ML estimates for real and hypothetical materials

According to ML-r²SCAN, Fe-Hf-B metallic glass (19 at.% Hf and 13 at.% B, balance Fe) (remark: a learned potential made the glass) has a formation energy E_f of 0.0 eV per atom.
According to ML-r2SCAN+rVV10, a-H-Al-C-N (36 at.% Al, 11 at.% C and 6 at.% N, balance H, ρ = 2.214 g/cm³) (remark: a learned potential made the glass) has a formation energy E_f of -0.3 eV per atom.
According to ML-r2SCAN+rVV10, amorphous Si57Al32Na11 oxide (remark: a learned potential made the glass) has a formation energy E_f of -3.0 eV per atom.
According to ML-r2SCAN+rVV10, a-Ge-S-Si (13 at.% S and 11 at.% Si, balance Ge) (remark: a learned potential made the glass) has a formation energy E_f of 0.1 eV per atom.
At the ML-r²SCAN level, Fe-Ni-P metallic glass (29 at.% Ni and 11 at.% P, balance Fe) (remark: a learned potential made the glass) shows a formation energy E_f of -0.1 eV per atom.
At the ML-r2SCAN+rVV10 level, amorphous Zn65Ge20W15 oxide (remark: a learned potential made the glass) shows a formation energy E_f of -1.8 eV per atom.
At the ML-r2SCAN+rVV10 level, amorphous Sc52Hf48 oxynitride with 50% N (remark: a learned potential made the glass) shows a formation energy E_f of -2.7 eV per atom.
At the ML-r2SCAN+rVV10 level, a-SiCaBaON (24 at.% Si, 14.2 at.% Ca, 6.2 at.% Ba, 29.4 at.% O and 26.1 at.% N) (remark: a learned potential made the glass) shows a formation energy E_f of -2.3 eV per atom.
According to ML-r2SCAN+rVV10, amorphous titanium niobium lanthanum oxide (Ti0.62Nb0.26La0.12O2.07) (remark: a learned potential made the glass) has a formation energy E_f of -3.3 eV per atom.
According to ML-r2SCAN+rVV10, a-As-Te-Ge-Se (31 at.% Te, 25 at.% Ge and 7 at.% Se, balance As) (remark: a learned potential made the glass) has a formation energy E_f of 0.1 eV per atom.
According to ML-r2SCAN+rVV10, a-HfAlON (24.9 at.% Hf, 15.9 at.% Al, 30.2 at.% O and 29 at.% N) (remark: a learned potential made the glass) has a formation energy E_f of -2.5 eV per atom.
At the ML-r2SCAN+rVV10 level, amorphous Ba60Ti24Co16 oxide (remark: a learned potential made the glass) shows a formation energy E_f of -3.0 eV per atom.
According to ML-r2SCAN+rVV10, amorphous tantalum hafnium titanium oxide (Ta0.71Hf0.21Ti0.08O2.355) (remark: a learned potential made the glass) has a formation energy E_f of -3.2 eV per atom.
According to ML-r2SCAN+rVV10, amorphous Ta44Ga28Cu28 oxide (remark: a learned potential made the glass) has a formation energy E_f of -2.4 eV per atom.
According to ML-r2SCAN+rVV10, a-Sc-H-C (23 at.% H and 12 at.% C, balance Sc, ρ = 2.250 g/cm³) (remark: a learned potential made the glass) has a formation energy E_f of -0.3 eV per atom.
According to ML-r2SCAN+rVV10, a-Si0.675B0.265C0.06:H (17 at.% H, ρ = 2.268 g/cm³) (remark: a learned potential made the glass) has a formation energy E_f of 0.2 eV per atom.